Predictions of a model fitted to DFT for possibly hypothetical materials (not calculations).

ML-r2SCAN with hybrid band edges predicts that amorphous Al0.8Nd0.2O1.5 on monolayer WSe2 (remark: a learned potential made the glass; this method failed a lab check; 4f levels left out) has a ΔEc (Al0.8Nd0.2O1.5 relative to WSe2) of 1.86 eV.

ML-r2SCAN with hybrid band edges predicts that single-layer WS2 covered by amorphous Al0.7Ta0.3O1.54N0.17 (remark: a learned potential made the glass; this method failed a lab check) has a ΔEc (Al0.7Ta0.3O1.54N0.17 relative to WS2) of 1.27 eV.

ML-r2SCAN with hybrid band edges predicts that Si covered by amorphous Al0.8Sc0.2O1.5 (remark: a learned potential made the glass; this method failed a lab check) has a ΔEc (Al0.8Sc0.2O1.5 relative to Si) of 1.70 eV.

ML-r2SCAN with hybrid band edges predicts that GaN covered by amorphous Pr0.8Ga0.2O1.5 (remark: a learned potential made the glass; this method failed a lab check; 4f levels left out) has a ΔEc (Pr0.8Ga0.2O1.5 relative to GaN) of 1.42 eV.

ML-r2SCAN with hybrid band edges gives GaN covered by amorphous Ge0.7Lu0.3O1.85 (remark: a learned potential made the glass; this method failed a lab check) a ΔEc (Ge0.7Lu0.3O1.85 relative to GaN) of 1.14 eV.

ML-r2SCAN with hybrid band edges gives InSb covered by amorphous Ti0.7La0.3O1.59N0.18 (remark: a learned potential made the glass; this method failed a lab check) a ΔEc (Ti0.7La0.3O1.59N0.18 relative to InSb) of 2.06 eV.

ML-r2SCAN with hybrid band edges gives Si covered by amorphous GaNbO4 (remark: a learned potential made the glass; this method failed a lab check) a ΔEc (GaNbO4 relative to Si) of 0.40 eV.

ML-r2SCAN with hybrid band edges predicts that GaN covered by amorphous Hf0.8Lu0.2O1.9 (remark: a learned potential made the glass; this method failed a lab check) has a ΔEc (Hf0.8Lu0.2O1.9 relative to GaN) of 1.84 eV.

ML-r2SCAN with hybrid band edges predicts that GaN covered by amorphous Hf0.7Zr0.3O2 (remark: a learned potential made the glass; this method failed a lab check) has a ΔEc (Hf0.7Zr0.3O2 relative to GaN) of 1.67 eV.

ML-r2SCAN with hybrid band edges gives amorphous Tm2Zn2O5 on GaN (remark: a learned potential made the glass; this method failed a lab check; 4f levels left out) a ΔEc (Tm2Zn2O5 relative to GaN) of 0.37 eV.

ML-r2SCAN with hybrid band edges gives single-layer WSe2 covered by amorphous Si0.9Al0.1O1.67N0.19 (remark: a learned potential made the glass; this method failed a lab check) a ΔEc (Si0.9Al0.1O1.67N0.19 relative to WSe2) of 2.16 eV.

ML-r2SCAN with hybrid band edges predicts that In2AsP covered by amorphous Be0.8Ti0.2O1.2 (remark: a learned potential made the glass; this method failed a lab check) has a ΔEc (Be0.8Ti0.2O1.2 relative to In2AsP) of 2.62 eV.